Estimated by a model fitted to DFT

compound & theory & remark & work of separation [J/m²] \\
\hline
Ni(110) (Fm3̄m)/NbRuSb(100) (F4̄3m) stack & ML-estimated r²SCAN+rVV10 & this method failed a lab check: work of separation & 3.06 \\
NiB(110) (Cmcm)/Al(100) (Fm3̄m) stack & ML-estimated r²SCAN+rVV10 & - & 3.22 \\
Cmcm ZrSi(001) on P2/c GdTaO4(010) & ML-estimated r²SCAN+rVV10 & this method failed a lab check: work of separation & 1.46 \\
P63/mmc NiAs(10-10) on Pm-3m YAg(111) & ML-estimated r²SCAN+rVV10 & - & 3.05 \\
I4/mmm Ca4Bi2O(001) on P63/mmc TlInS2(0001) & ML-estimated r²SCAN+rVV10 & - & 0.33 \\
Li₃PO₄(110) (lithiophosphate structure) covered by Ag(111) & ML-estimated r²SCAN+rVV10 & this method failed a lab check: a work of adhesion's change between two substrates & 0.52 \\
MgO(100) (Fm3̄m)/CrN(100) (Fm3̄m) stack & ML-estimated r²SCAN+rVV10 & - & 3.11 \\
Pt₃Ge₂(100) (Pnma)/SrSn(010) (Cmcm) stack & ML-estimated r²SCAN+rVV10 & - & 1.98 \\
IrGe(011) (Pnma)/Ta₂C(0001) (P3̄m1) stack & ML-estimated r²SCAN+rVV10 & - & 4.27 \\
LaMg₃(100) (Fm3̄m)/CaGeN₂(001) (I4̄2d) stack & ML-estimated r²SCAN+rVV10 & this method failed a lab check: work of separation & 2.68 \\
Cu₃Au(111) (Pm3̄m)/Fe₄N(110) (Pm3̄m) stack & ML-estimated r²SCAN+rVV10 & - & 2.92 \\
BaCu₂O₂(001) (I4₁/amd)/Sr₂Ta₂O₇(010) (Cmcm) stack & ML-estimated r²SCAN+rVV10 & - & 0.9 \\
PtGe(011) (Pnma)/NbN(101̄2) (P6̄m2) stack & ML-estimated r²SCAN+rVV10 & - & 3.52 \\
P63/mmc Tb(10-11) on Fd-3m LiGa(111) & ML-estimated r²SCAN+rVV10 & - & 1.74 \\
Pt(111) (Fm3̄m)/Sr₂NI(0001) (R3̄m) stack & ML-estimated r²SCAN+rVV10 & this method failed a lab check: work of separation & 0.45 \\
PdCoO₂(0001) (R3̄m)/NiSi(111) (Pnma) stack & ML-estimated r²SCAN+rVV10 & - & 5.28 \\
Ta₂Ni(211) (I4/mcm)/Hf₂S(0001) (P6₃/mmc) stack & ML-estimated r²SCAN+rVV10 & - & 4.28 \\
NbN(101̄0) (P6̄m2)/Ca₂Ge(100) (Pnma) stack & ML-estimated r²SCAN+rVV10 & this method failed a lab check: work of separation & 1.35 \\
HfSi₂(010) (Cmcm)/TaAs(001) (I4₁md) stack & ML-estimated r²SCAN+rVV10 & - & 4.37 \\
NdTe(100) (Fm3̄m)/BAsO₄(100) (I4̄) stack & ML-estimated r²SCAN+rVV10 & this method failed a lab check: work of separation & 1.48 \\
PrH₂(111) (Fm3̄m)/C(111) (Fd3̄m) stack & ML-estimated r²SCAN+rVV10 & this method failed a lab check: work of separation & 3.56 \\
Ta(110) (Im3̄m)/TaAs₂(201̄) (C2/m) stack & ML-estimated r²SCAN+rVV10 & - & 4.61 \\
P2/c ScTaO4(110) on Pbcn MgNb2O6(110) & ML-estimated r²SCAN+rVV10 & - & 1.4 \\
YAg(111) (Pm3̄m)/ZrS(001) (P4/nmm) stack & ML-estimated r²SCAN+rVV10 & - & 1.23 \\
P63/mmc NiAs(10-11) on P-62m TaN(11-20) & ML-estimated r²SCAN+rVV10 & - & 1.68 \\
Ca₃Ti₂O₇(110) (Cmc2₁)/Cr₂O₃(011̄2) (R3̄c) stack & ML-estimated r²SCAN+rVV10 & - & 1.9 \\
R-3m PtCoO2(01-12) on P63/mmc NbSe2(0001) & ML-estimated r²SCAN+rVV10 & - & 0.97 \\
Nb₃Al₂C(100) (P4₁32)/YNi₂(100) (Fd3̄m) stack & ML-estimated r²SCAN+rVV10 & - & 3.88 \\
ZrH₂(112) (I4/mmm)/TiAl(110) (P4/mmm) stack & ML-estimated r²SCAN+rVV10 & - & 2.38 \\
NdB₆(111) (Pm3̄m)/Tm₂O₂S(0001) (P3̄m1) stack & ML-estimated r²SCAN+rVV10 & this method failed a lab check: work of separation & 1.48 \\
HfIr₃(100) (Pm3̄m)/Sb₂S₃(101) (Pnma) stack & ML-estimated r²SCAN+rVV10 & this method failed a lab check: work of separation & 3.37 \\
TaNi₃(001) (Pmmn)/TlAgTe(001) (Pnma) stack & ML-estimated r²SCAN+rVV10 & this method failed a lab check: work of separation & 2.06 \\